According to ML-r²SCAN+rVV10 and r²SCAN, AgInSnTe4 in I-4 has a maximum thickness-shear-mode (TSM) coupling coefficient k² of 1.5 %.